Machine-learning estimates, not calculations

ML-estimated r2SCAN+rVV10 predicts that a film of Ce(111) on B-terminated TiB2(0001) (aluminium diboride structure) (remark: this method has passed no lab check, and failed one on pairs that react) has a work of separation of 5 J/m². ML-estimated r2SCAN+rVV10 gives cubic Fe(100) grown on hexagonal Be(10-11) a work of separation of 4.1 J/m². ML-estimated r2SCAN+rVV10 predicts that Pnma IrGe(101) on Pnma BiF3(010) (remark: this method failed a lab check: work of separation) has a work of separation of 0.4 J/m². ML-estimated r2SCAN+rVV10 predicts that hexagonal Pd2Ge(11-21) grown on cubic Al(111) has a work of separation of 2.7 J/m². ML-estimated r2SCAN+rVV10 gives Rh(111) on Cu2O(111) (cuprite structure) (remark: this method failed a lab check: a work of adhesion's change between two substrates) a work of separation of 2.3 J/m². ML-estimated r2SCAN+rVV10 gives hexagonal ZrTe(10-11) grown on cubic Co2MnGa(111) a work of separation of 3.4 J/m². ML-estimated r2SCAN+rVV10 predicts that tetragonal NbBO4(100) grown on tetragonal CuGaSe2(101) has a work of separation of 0.4 J/m². ML-estimated r2SCAN+rVV10 predicts that orthorhombic V2B3(010) grown on rhombohedral Sb(0001) has a work of separation of 2.1 J/m². ML-estimated r2SCAN+rVV10 predicts that tetragonal Ta2Si(211) grown on cubic Cr(110) has a work of separation of 4.3 J/m². ML-estimated r2SCAN+rVV10 predicts that Pm-3m HoTl(111) on P63/mmc Hf(0001) has a work of separation of 2.7 J/m². ML-estimated r2SCAN+rVV10 gives Fd-3m YNi2(110) on Cmcm VB(010) a work of separation of 4.5 J/m². ML-estimated r2SCAN+rVV10 predicts that tetragonal Cu2ZnSnS4(100) grown on cubic SrO(100) has a work of separation of 0.3 J/m². ML-estimated r2SCAN+rVV10 predicts that cubic RbGeI3(110) grown on orthorhombic BiInO3(010) has a work of separation of 0.4 J/m². ML-estimated r2SCAN+rVV10 predicts that P63mc MoN(10-11) on P-62m CaP(10-10) (remark: this method failed a lab check: work of separation) has a work of separation of 2.6 J/m². ML-estimated r2SCAN+rVV10 predicts that hexagonal Sr(0001) grown on tetragonal Pt3Ge(101) has a work of separation of 2.7 J/m². ML-estimated r2SCAN+rVV10 gives orthorhombic Cu2GeTe3(121) grown on orthorhombic YSi(111) a work of separation of 1.5 J/m². ML-estimated r2SCAN+rVV10 gives hexagonal Co(10-10) grown on monoclinic HfO2(10-1) (remark: this method failed a lab check: work of separation) a work of separation of 1.7 J/m². ML-estimated r2SCAN+rVV10 predicts that a film of Rh(001) on MoN(0001) (δ-MoN structure) (remark: this method has passed no lab check, and failed one on pairs that react) has a work of separation of 3.9 J/m². ML-estimated r2SCAN+rVV10 predicts that hexagonal Mg(0001) grown on cubic YPt2(111) has a work of separation of 3 J/m². ML-estimated r2SCAN+rVV10 gives P63/mmc BaNiO3(10-10) on P63mc AlN(0001)A a work of separation of 1.4 J/m². ML-estimated r2SCAN+rVV10 predicts that tetragonal Ta5Ge3(110) grown on orthorhombic Pd3S(110) has a work of separation of 4.3 J/m². ML-estimated r2SCAN+rVV10 predicts that R-3c LaAlO3(11-20) on F-43m CdSe(110) has a work of separation of 0.8 J/m². ML-estimated r2SCAN+rVV10 predicts that tetragonal ZrAl3(001) grown on monoclinic Al2O3(100) (remark: this method failed a lab check: work of separation) has a work of separation of 0.7 J/m². ML-estimated r2SCAN+rVV10 predicts that cubic Li(110) grown on tetragonal FePt(001) has a work of separation of 3.2 J/m². ML-estimated r2SCAN+rVV10 gives hexagonal AlB2(10-12) grown on trigonal ZrS2(0001) (remark: this method failed a lab check: work of separation) a work of separation of 0.6 J/m². ML-estimated r2SCAN+rVV10 gives cubic Nb(100) grown on orthorhombic YGe(010) a work of separation of 2.9 J/m². ML-estimated r2SCAN+rVV10 gives tetragonal TiGa3(112) grown on cubic VRh3(100) a work of separation of 4.6 J/m². ML-estimated r2SCAN+rVV10 gives a film of Pb(111) on ZnF2(110) (rutile structure) (remark: this method failed a lab check: a work of adhesion's change between two substrates) a work of separation of 0.4 J/m². ML-estimated r2SCAN+rVV10 predicts that cubic DyH2(111) grown on cubic TaC(100) has a work of separation of 2.1 J/m². ML-estimated r2SCAN+rVV10 predicts that hexagonal Tc(0001) grown on cubic Mo3Ga(110) has a work of separation of 5.2 J/m². ML-estimated r2SCAN+rVV10 gives cubic NbN(100) grown on orthorhombic Ga(001) a work of separation of 1.5 J/m². ML-estimated r2SCAN+rVV10 predicts that rhombohedral PdCoO2(0001) grown on SiO2(100) (P4_12_12) (remark: this method failed a lab check: work of separation) has a work of separation of 2.8 J/m².